Surrogate-model predictions

diamond cubic Si in Fd-3m, nearest-neighbour pair of Ca at a site normally held by Si and a single Pd atom replacing Si | surrogate HSE06 (remark: shallow levels aren't counted) | (+1/0) level measured from the valence band maximum: 0.18 eV
crystalline InGaZnO4, with Ga and Zn ordered in rows, Fe occupying one Ga site as a nearest neighbour of interstitial O | ML-HSE06 | binding energy (positive if they attract) (Fermi level at the valence band's top): 0.02 eV
β-Ga2O3 in C2/m, interstitial Fe next to interstitial H | ML-estimated HSE06 (remark: shallow levels aren't counted) | charge transition level (+3/+2) below the conduction band minimum: 2.43 eV
monoclinic HfO2, interstitial N adjacent to a vacant O site | ML-HSE06 (remark: shallow levels aren't counted) | ε(+4/+3) − E_V: 1.29 eV
HfZrO4, Fe in interstitial configuration with charge +3, ordered ferroelectric | ML-predicted r2SCAN | activation energy for migration: 2.43 eV
hafnon (HfSiO4), tantalum atom occupying a silicon site beside an oxygen atom occupying a hafnium site | surrogate HSE06 | complex binding energy for total charge -1: 2.16 eV
α-quartz SiO2, Mg substituting for Si and one Cu atom in an interstitial position side by side | surrogate HSE06 (remark: shallow levels aren't counted) | -1/-3 ionization level above the VBM: 7.49 eV
Al2O3 in C2/m, Li migration by the vacancy mechanism, θ-phase, on Al's site, paired with a vacancy of Al, charge -5 | ML-estimated r2SCAN | long-range migration barrier: 2.26 eV
zinc-blende CdTe in F-43m, Mg at a Cd site next to a H_i interstitial | ML-HSE06 (remark: shallow levels aren't counted) | transition level above valence band (+1/-1): 1.36 eV
bixbyite In2O3, K_i-O_i pair | ML-HSE06 | energy released by the reaction K_i(+1) + O_i(+1) → K_i–O_i(+2): -0.17 eV
wurtzite ZnO, Br substituting for O and the Mn-on-Zn substitution side by side | surrogate HSE06 | energy released by the reaction Br_O(+1) + Mn_Zn(+1) → Br_O–Mn_Zn(+2): -0.38 eV
orthorhombic Si2N2O, single F atom replacing N as a nearest neighbour of substitutional Zn on the Si site | ML-estimated HSE06 | fixed-charge binding energy for F_N(+2) + Zn_Si(-2) → F_N–Zn_Si(0): 3.85 eV
SrTiO3 in I4/mcm, W atom at an interstitial site in charge state +4, tetragonal | ML-HSE06 | hopping barrier for long-range diffusion: 2.82 eV
monoclinic ZrO2, substitutional Be on the Zr site with the S-on-O substitution as its nearest neighbour | estimated HSE06 (remark: shallow levels aren't counted) | +6/+4 transition level relative to the CBM (downward): 4.48 eV
rutile SnO2, complex of Re at a site normally held by Sn and a single F atom replacing O at nearest-neighbour separation | surrogate HSE06 | binding energy (Fermi level at the valence band's top): -1.17 eV
BeO in P63mc, Mo migration by the interstitial mechanism, wurtzite, charge +3 | estimated r2SCAN | migration enthalpy: 2.24 eV
cubic Sc2O3 in Ia-3, I on O's site next to interstitial Sc | ML-estimated HSE06 (remark: shallow levels aren't counted) | transition level above valence band (+6/+5): 0.05 eV
β-Si3N4, La atom at an interstitial site carrying total charge +1 | ML-predicted r2SCAN | long-range migration barrier: 0.35 eV
zircon-type ZrSiO₄, vanadium interstitial migration, +1 charge state | ML-DFT-r2SCAN | migration barrier: 0.7 eV
wurtzite GaN in P63mc, Se on N's site next to interstitial Be | ML-estimated HSE06 | defect-pair binding energy for Se_N(+1) + Be_i(+2) → Se_N–Be_i(+3): -1.03 eV
α-quartz GeO2, sulfur-for-oxygen substitution adjacent to an interstitial vanadium atom | estimated HSE06 | binding energy (positive if they attract) (S_O(+2) + vanadium_i(+2) → S_O–vanadium_i(+4)): -1.58 eV
germanium, Bi on Ge's site next to interstitial K | ML-estimated HSE06 (remark: shallow levels aren't counted) | transition level for +2/0 relative to the VBM: 0.62 eV
ZnTe, -1 state of Co on interstitial sites, zinc-blende | estimated r2SCAN | migration barrier: 0.52 eV
4H-SiC, 1NN complex of Mn at a site normally held by Si with one Co atom in an interstitial position | ML-predicted HSE06 | fixed-charge binding energy (q = 0): 1.32 eV
zinc-blende ZnSe, Cl_Se-Re_Zn pair | surrogate HSE06 (remark: shallow levels aren't counted) | ε(+2/+1) − E_V: 1.11 eV
cubic BN, nearest-neighbour configuration of the Sc_B substitutional defect and Ta on the B sublattice | ML-estimated HSE06 | binding energy (attraction positive) for Sc_B(0) + Ta_B(+1) → Sc_B–Ta_B(+1): 0.5 eV
WSe2, Sb in interstitial configuration carrying total charge +3, bulk 2H | ML-r2SCAN | hopping barrier for long-range diffusion: 1.59 eV
BAs, Ni_B–V_B pair with charge 0, zinc-blende | ML-HSE06 | migration barrier: 3.49 eV
zinc-blende GaAs, interstitial Li atom next to the Ga interstitial | ML-estimated HSE06 | charge-neutral pair binding energy: 0.25 eV
zinc-blende InP, nearest-neighbour pair of the Zr-on-In substitution and one K atom in an interstitial position | surrogate HSE06 | binding energy evaluated at the valence band's top: -0.29 eV
cuprite Cu2O, nearest-neighbour configuration of the N interstitial and a single Cu vacancy | ML-HSE06 | complex binding energy, v_Cu(-1) + N_i(+1) → v_Cu–N_i(0): 2.35 eV
C in Fd-3m, interstitial Cu atom carrying total charge +2, diamond-cubic | ML-predicted r2SCAN | migration barrier: 0.69 eV